Task: estimate the ML-r²SCAN+U shifted to the HSE06 gap result for Ca2AcFeO5 (space group #36).
Answer: RI at 589 nm (along c) 2.00

Q: What does ML-r²SCAN shifted to the HSE06 gap give for strontium chromate (space group #141)?
A: The RI at 589 nm (along c) is 2.14.

Q: What does ML-r²SCAN+U shifted to the HSE06 gap give for AcMoO4 (space group #141)?
A: The RI at 589 nm (along c) is 2.07.

Q: What does ML-r²SCAN+rVV10 shifted to the HSE06 gap give for Cs4KNaP2 (space group #187)?
A: The RI at 589 nm (along c) is 2.91.